Values estimated by a neural network for possibly hypothetical materials.

Ti2Ni-type Mg₂Pd
functional: ML-r²SCAN
resistivity at 300 K: 18 μΩ cm